Estimates for ideal, clean interfaces

When the CoGe(100) (C2/m)/YZn(100) (Pm-3m) interface is calculated with ML-estimated r2SCAN+rVV10, the interface separation energy is 3.5 J m-2.
When the CdSnP2(110) (I-42d)/AuBr(001) (P42/ncm) interface is calculated with ML-estimated r2SCAN+rVV10, the interface separation energy is 0.2 J m-2.
When Pm-3m AuZn(111) on Pnma MoO3(100) is calculated with ML-estimated r2SCAN+rVV10 (remark: this method failed a lab check: work of separation), the interface separation energy is 1 J m-2.
When Be(0001) on TiN(110) (rock salt structure) is calculated with ML-estimated r2SCAN+rVV10 (remark: this method has passed no lab check, and failed one on pairs that react), the work of interfacial separation per unit area is 2.9 J m-2.